Estimates, from a fitted model

# ML-estimated energy gap [eV]
ErCsTe$_{2}$ | 2.42
Cu$_{0.69}$K$_{0.23}$Co$_{2.07}$S$_{4}$ | 0.35
LiB2.95O0.05 | 1.96
RbLaGe$_{0.95}$Sn$_{0.05}$S$_{4}$ | 3.35
EuScAgS$_{3}$ | 1.78
Ga$_{3}$B$_{5}$O$_{12}$ | 5.75
CdSe$_{0.6}$Te$_{0.4}$ | 1.42
Na2Mg3Ge1.5Sn0.5S8 | 3.07
BaLi$_{2}$SiSe$_{4}$ | 3.21
AlMo$_{3.76}$Re$_{0.24}$S$_{8}$ (F$\bar{4}$3m) | 0.57
Rb$_{5}$AlF$_{8}$ | 9.48
Cd3P2WO10 | 3.87
Te0.48Se0.52 | 0.99
Ba$_{3}$YTa$_{3}$O$_{12}$ (R$\bar{3}$) | 4.29
K$_{2}$Ga$_{3}$CuTe$_{6}$ | 1.06
Cd$_{0.37}$Ba$_{0.63}$O | 3.12
Ga$_{0.7}$Sb$_{1.3}$Se$_{0.3}$ | 0.62
Rb$_{6}$Ba$_{4}$Ag$_{12}$Se$_{13}$ | 1.70
Rb$_{1.56}$Ni$_{0.3}$Ti$_{7.7}$O$_{16}$ | 2.86
C$_{5}$S$_{6}$ | 2.68
NaW$_{6}$Cl$_{13}$ | 2.72
Tm2O2Te | 2.08
Rb$_{0.2}$STl$_{1.8}$ | 1.17
Ag0.03Cu0.971Ga4.386Se8.613 | 1.70